Source of all values: a machine-learned model estimating the named method's output, not calculations or measurements. Some random noise has been added.

The predicted neutral binding energy (referenced to the two isolated neutral defects, positive if pairing is favoured) for the Bi-on-Sb substitution paired with the Mg_Ga substitutional defect at nearest-neighbour distance in zinc-blende GaSb, using ML-HSE06, is 0.53 eV.
Our ML-HSE06 estimate of the pair binding energy (neutral charge states, negative if unbound) for the first-neighbour pair formed by the H_i defect and Zr at a site normally held by B in cubic BN is about 1.1 eV.
Method: ML-HSE06; property: defect-defect binding energy; structure: the nearest-neighbour configuration of Sr occupying one Sn site and the N_O substitutional defect in rutile SnO2 (remark: all defects neutral); value: 0.5 eV.
As for the first-neighbour pair formed by one Mo atom in place of a host Si atom and a single Ag atom replacing N in Si2N2O, the complex binding energy (sum of the two neutral formation energies minus that of the neutral pair) with ML-HSE06 comes out at about 2.6 eV.
Note on substitutional Cu on the Ga site as a nearest neighbour of an interstitial Fe atom in zinc-blende GaP: pair dissociation energy (energy needed to split the neutral pair into isolated neutral defects) with ML-HSE06 is 2.4 eV.
For the S_i defect paired with interstitial Au at nearest-neighbour distance in ZrSiO4 (I41/amd), the ML-HSE06 complex binding energy (sum of the two neutral formation energies minus that of the neutral pair) is 0.9 eV.
In the ML-HSE06 description of the Mn interstitial paired with interstitial Cr at nearest-neighbour distance in polar orthorhombic HfO2, the neutral binding energy (referenced to the two isolated neutral defects, positive if pairing is favoured) is 0.86 eV.
ML-HSE06 puts the binding energy for the first-neighbour pair formed by interstitial Sc and the S_O substitutional defect in α-Al2O3 (remark: all defects neutral) at about 0.15 eV.
Going by ML-HSE06, the defect-defect binding energy for the Zr_i defect adjacent to O on the Te sublattice in zinc-blende CdTe (remark: all defects neutral) should be 1.75 eV.
We report the ML-HSE06 binding energy (cost of moving the two defects far apart, all species neutral) for the Ag_i defect immediately neighbouring one C atom in place of a host Cu atom in cuprite Cu2O as 1.8 eV.
